Every entry in this file is a machine-learned estimate of what the listed functional would return, not a calculated or measured result. Some random noise has been added.

Question: For a layer of Cu(001) on a substrate of TiSi-terminated Ti5Si3(10-11) (Mn5Si3 structure) with Cl at a coverage of 0.58 ML sandwiched between them (remark: not checked against measurements), what is the film-substrate work of separation (including relaxation, with the impurity remaining on the surface where it is more stable) in ML-predicted r2SCAN? Answer: 0.31 J m-2.
Based on ML-predicted HSE06, the attachment energy (one extra neutral interstitial joining a neutral cluster, positive if bound) for the complex formed when an interstitial Fe atom joins a monovacancy with four Bi substituted in its first shell in diamond-cubic Ge (Fd-3m) is estimated at 0.7 eV.
ML-predicted HSE06 | the palladium–niobium complex (Pd_Y–Nb_i) in C-type Y2O3 | binding energy (positive if they attract) (between neutral defects) | 5.6 eV
For reference, the ML-predicted HSE06 binding energy (positive if they attract) (between neutral defects) for a complex of an O vacancy and substitutional Y on the Cu site in cuprite Cu<sub>2</sub>O is -0.09 eV.
